Rough figures, taken from calculations and perturbed at random

wurtzite gallium mononitride (space group #186), gallium–nitrogen divacancy (VGa–VN) by approximate HSE06 hybrid DFT (remark: a lower state of v_Ga–v_N(+2) may be missing) → pair binding energy (positive means attraction) for (V_Ga–V_N)²⁺ formed from V_Ga¹⁺ + V_N¹⁺ 1.91 eV
ordered Hf0.5Zr0.5O2 (space group #7), Sr-Ti pair (SrHf–TiHf), atomically ordered alloy by approximate HSE06 hybrid DFT (remark: the host may rearrange around Sr_Hf–Ti_Hf(+1); a lower state of Sr_Hf–Ti_Hf(+1) may be missing; the host may rearrange around Sr_Hf(+1)) → pair binding energy (positive means attraction) for (Sr_Hf–Ti_Hf)¹⁺ formed from Sr_Hf¹⁺ + Ti_Hf⁰ 0.54 eV
bixbyite yttrium sesquioxide (space group #206), interstitial Pd diffusion, charge state 0 by approximate r2SCAN meta-GGA → 3D migration barrier 0.61 eV
m-zirconium(IV) oxide, C-Ca pair (CO–CaZr) by approximate HSE06 hybrid DFT (remark: the host may rearrange around C_O–Ca_Zr(+2); the host may rearrange around C_O(+4)) → pair binding energy (positive means attraction) for (C_O–Ca_Zr)²⁺ formed from C_O⁴⁺ + Ca_Zr²⁻ 2.29 eV